NiCaSrP2 [I-4m2] by ML-r2SCAN => Curie Weiss temperature 30 K
MnCdPbO4 [Imma] by ML-r2SCAN+U => Curie Weiss temperature -18 K